- Ta₂AlC/H-terminated diamond (111) interface: ML-r²SCAN with HSE06 band edges (remark: this method failed a lab check) barrier height Φ_Bn 4.84 eV
- RhGe/GaN (0001̄) interface: ML-r²SCAN with HSE06 band edges (remark: this method failed a lab check) barrier height Φ_Bn 1.10 eV
- Hf₅Si₃/Si (100) interface, with Zn segregation: ML-r²SCAN with HSE06 band edges (remark: this method failed a lab check) barrier height Φ_Bn 0.33 eV
- Zr₂Cu/GaN (101̄0) interface: ML-r²SCAN with HSE06 band edges (remark: this method failed a lab check) barrier height Φ_Bn 0.69 eV
- Hf3Ge2 on 4H-SiC(000-1): ML-r²SCAN with HSE06 band edges (remark: this method failed a lab check) barrier height Φ_Bn 1.19 eV
- Ta2Si on ZnSe(110): ML-r²SCAN with HSE06 band edges (remark: this method failed a lab check) barrier height Φ_Bn 0.71 eV
- HfN/3C-SiC (100) interface: ML-r²SCAN with HSE06 band edges (remark: this method failed a lab check) barrier height Φ_Bn 0.39 eV
- Mg₂La/Ge (100) interface: ML-r²SCAN with HSE06 band edges (remark: this method failed a lab check) barrier height Φ_Bn 0.30 eV
- HfAl₃/AlGaN₂ (0001̄) interface: ML-r²SCAN with HSE06 band edges (remark: this method failed a lab check) barrier height Φ_Bn 1.50 eV
- TaPd2 on GaP(110): ML-r²SCAN with HSE06 band edges (remark: this method failed a lab check) barrier height Φ_Bn 1.21 eV
- Au₂Ga/AlAs (001) interface: ML-r²SCAN with HSE06 band edges (remark: this method failed a lab check) barrier height Φ_Bn 1.09 eV
- MgB2 on ZnO(0001): ML-r²SCAN with HSE06 band edges (remark: this method failed a lab check) barrier height Φ_Bn -0.55 eV
- YIn on AlGaN2(000-1): ML-r²SCAN with HSE06 band edges (remark: this method failed a lab check) barrier height Φ_Bn 1.60 eV
- YRh/GaN (0001̄) interface: ML-r²SCAN with HSE06 band edges (remark: this method failed a lab check) barrier height Φ_Bn 0.96 eV
- Lu/c-BN (110) interface: ML-r²SCAN with HSE06 band edges (remark: this method failed a lab check) barrier height Φ_Bn 3.29 eV
- Co₂Si/Si (100) interface, with Y segregation: ML-r²SCAN with HSE06 band edges (remark: this method failed a lab check) barrier height Φ_Bn 0.36 eV